Approximate values: calculated results with some random noise added.

The conduction-band edge of Si above that of KPrO2 obtained with approximate r²SCAN+rVV10 with HSE06 band edges for cubic Si(110) on a rhombohedral KPrO2(10-14) substrate (remark: 4f levels left out) is -1.89 eV.
We report the approximate r²SCAN+rVV10 with HSE06 band edges conduction-band edge of Si2N2O above that of BiVO4 for orthorhombic Si2N2O(110) on an orthorhombic BiVO4(010) substrate as about 3.2 eV.
Approximate r²SCAN+rVV10 with HSE06 band edges predicts the conduction-band edge of Ba2HfS4 above that of YOF for tetragonal Ba2HfS4(110) on a rhombohedral YOF(01-12) substrate to be about -2.3 eV.
Within the approximate r²SCAN+rVV10 with HSE06 band edges approximation, the conduction-band edge of AgYTe2 above that of HfO2 for tetragonal AgYTe2(001) on a tetragonal HfO2(001) substrate takes the value -1.09 eV.
The approximate r²SCAN+rVV10 with HSE06 band edges conduction-band edge of HfS2 above that of InPS4 for trigonal HfS2(0001) on a tetragonal InPS4(100) substrate is -1.01 eV.
Within approximate r²SCAN+rVV10 with HSE06 band edges, the conduction-band edge of CaSc2O4 above that of MoTe2 for orthorhombic CaSc2O4(100) on a hexagonal MoTe2(0001) substrate comes to about 3.88 eV.
When orthorhombic MoO3(100) on a cubic AlAs(110) substrate is treated with approximate r²SCAN+rVV10 with HSE06 band edges, the conduction-band edge of MoO3 above that of AlAs is -1.75 eV.
Checked the approximate r²SCAN+rVV10 with HSE06 band edges conduction-band edge of Ba4As2O above that of Sr2GeSe4 for I4/mmm Ba4As2O(001) on Ama2 Sr2GeSe4(010) and got 0.4 eV.
What does approximate r²SCAN+rVV10 with HSE06 band edges give for the conduction-band edge of SrCN2 above that of MgBr2 of rhombohedral SrCN2(01-12) on a trigonal MgBr2(0001) substrate? about 1.55 eV.
Within the approximate r²SCAN+rVV10 with HSE06 band edges approximation, the conduction-band edge of GdVO4 above that of Ba3P14 for I41/amd GdVO4(110) on P21/c Ba3P14(010) (remark: 4f levels left out) takes the value about -1.22 eV.
The table lists the approximate r²SCAN+rVV10 with HSE06 band edges conduction-band edge of CdSe above that of CaCl2 for F-43m CdSe(110) on Pnnm CaCl2(010) as -3.42 eV.
The approximate r²SCAN+rVV10 with HSE06 band edges value of the conduction-band edge of BaSi2O5 above that of BaS3 for orthorhombic BaSi2O5(100) on a tetragonal BaS3(101) substrate is 2.17 eV.
For the conduction-band edge of MgGeAs2 above that of Cu3TaTe4 of chalcopyrite MgGeAs2(001) on a sulvanite-type Cu3TaTe4(100) substrate, approximate r²SCAN+rVV10 with HSE06 band edges yields -0.60 eV.
The table lists the approximate r²SCAN+rVV10 with HSE06 band edges conduction-band edge of HfO2 above that of BaHCl for cubic HfO2(111) on a PbFCl-type BaHCl(001) substrate as about -0.20 eV.
Evaluating the conduction-band edge of GaN above that of WSe2 for hexagonal GaN(0001)A on a hexagonal WSe2(0001) substrate with approximate r²SCAN+rVV10 with HSE06 band edges gives 1.5 eV.
The approximate r²SCAN+rVV10 with HSE06 band edges data give the conduction-band edge of BaCu2Se2 above that of LiC for orthorhombic BaCu2Se2(100) on an orthorhombic LiC(011) substrate as about -0.18 eV.
The approximate r²SCAN+rVV10 with HSE06 band edges functional places the conduction-band edge of Sr4P2O above that of Si for I4/mmm Sr4P2O(001) on Fd-3m Si(100) at about 0.9 eV.
